Crystal & Symmetry & Theory & Reflection dip wavelength λ$_{dip}$ [nm] \\
\hline
Sr$_{6}$Mg$_{2}$FeIr & R3m & ML-r2SCAN meta-GGA & 477 \\
Y$_{4}$Ir$_{7}$Ga$_{6}$ & Im-3m & ML-r2SCAN meta-GGA & 629 \\
NaMg & P6$_{3}$/mmc & ML-r2SCAN meta-GGA & 515 \\
CaIr2Sn2 & P21/m & ML-r2SCAN meta-GGA & 471 \\
Ba$_{2}$Ga$_{6}$TcAg & Cmcm & ML-r2SCAN meta-GGA & 579 \\
Ba$_{2}$AgGa$_{4}$Al$_{3}$ & P-4m2 & ML-r2SCAN meta-GGA & 623 \\
LaPd2As2 & Cmme & ML-r2SCAN meta-GGA & 559 \\
Y$_{2}$ZrPd$_{3}$ & P4/mmm & ML-r2SCAN meta-GGA & 398 \\
LaYP$_{4}$ & R-3m & ML-r2SCAN meta-GGA & 484 \\
CoVS$_{4}$ & Cm & ML-r²SCAN+rVV10 & 507 \\
Mg$_{3}$Zr$_{5}$ZnPt$_{6}$ & I4/mmm & ML-r2SCAN meta-GGA & 454 \\
Sr$_{4}$ZnIn$_{2}$ & R-3m & ML-r2SCAN meta-GGA & 622 \\
La$_{2}$Os$_{3}$B$_{5}$ & C2 & ML-r2SCAN meta-GGA & 544 \\
Ti$_{6}$NbCu$_{5}$ & Immm & ML-r2SCAN meta-GGA & 445 \\
La$_{2}$AsS & Pmmn & ML-r²SCAN+rVV10 & 678 \\
Mg$_{2}$IrCu$_{6}$ & P-3m1 & ML-r2SCAN meta-GGA & 511 \\
GdFe$_{3}$Ni$_{4}$ & P4/mmm & ML-r2SCAN meta-GGA & 537 \\
Ti$_{4}$PtNi$_{2}$ & Cmcm & ML-r2SCAN meta-GGA & 492 \\
Sb$_{3}$Li$_{5}$ & Pmc2$_{1}$ & ML-r2SCAN meta-GGA & 500 \\
VBiAsO & P4/nmm & ML-r2SCAN meta-GGA & 573 \\
Ca$_{2}$Pd$_{2}$Ag & Immm & ML-r2SCAN meta-GGA & 469 \\
Ca$_{7}$Zn$_{2}$Ga$_{5}$Pd$_{2}$Pt$_{2}$ & P2/m & ML-r2SCAN meta-GGA & 463 \\
ScPdRu$_{8}$Pt & R-3m & ML-r2SCAN meta-GGA & 486 \\
La2Pd2Te & R-3m & ML-r²SCAN+rVV10 & 538 \\
La2SiO & R-3m & ML-r²SCAN+rVV10 & 552 \\
BaRhZn$_{17}$ & R3m & ML-r2SCAN meta-GGA & 613 \\
BaTiIr & P6$_{3}$/mmc & ML-r2SCAN meta-GGA & 496 \\
Pt$_{3}$P$_{4}$ & Pc & ML-r2SCAN meta-GGA & 569 \\
SrScTa$_{3}$V$_{3}$SnPt$_{4}$ & P6$_{3}$mc & ML-r2SCAN meta-GGA & 541 \\
Ca$_{3}$Mg$_{2}$Ni & Cmmm & ML-r2SCAN meta-GGA & 564 \\
Al$_{2}$Ag$_{3}$Pd$_{3}$Pt$_{6}$ & R-3 & ML-r2SCAN meta-GGA & 518 \\
FeNi$_{2}$GeAs & P1 & ML-r2SCAN meta-GGA & 478 \\